trigonal In₇TlY₂Se₂S₉ [No. 164]
functional: ML-r²SCAN+rVV10
ω_LO,max at Γ: 346 cm^-1

Sr2Sc2Ti9Cr2Ni6O32 [C2/m]
functional: ML-r²SCAN
ω_LO,max at Γ: 837 cm^-1